ML estimates for known or invented materials (not calculations).

Crystal, Space group, Method, Permittivity at 633 nm (ε1)
tetragonal Ba4HfGe3Pd2Rh, P4mm, ML-DFT (r2SCAN), 3.5
Zr3Pt4Cu2, C2/m, ML-DFT (r2SCAN), 3.9
YV5Co3, P-3m1, ML-DFT (r2SCAN), 3.2
MnRh4Ga3, I4/mmm, ML-DFT (r2SCAN), 4.2
K2AmO3, C2/m, ML-DFT (r2SCAN), 3.2
monoclinic LiPd2Te4, C2/m, ML-DFT (r2SCAN), -11.8
tetragonal Ag2RuZn, I4/mmm, ML-DFT (r2SCAN), -3.7
trigonal PbInHf3B4, P3m1, ML-DFT (r2SCAN), 1.5
orthorhombic La6GeP4, Cmcm, ML-r2SCAN+rVV10, 7.0
tetragonal Rh4ZrAl2As3, P-4m2, ML-DFT (r2SCAN), 9.0
orthorhombic AlZn5Ir6, Immm, ML-DFT (r2SCAN), -0.8
tetragonal ordered LaIr2As1.5P0.5, P-4m2, ML-DFT (r2SCAN), 6.4
rhombohedral Al4Zn9Si2Mo6, R-3m, ML-DFT (r2SCAN), 11.6
orthorhombic Bi2BaI11, Ibam, ML-DFT (r2SCAN), 6.0
monoclinic CuCa8Ge2, C2/m, ML-DFT (r2SCAN), -0.4
tetragonal AlGaPt2Bi, I-4m2, ML-DFT (r2SCAN), -6.6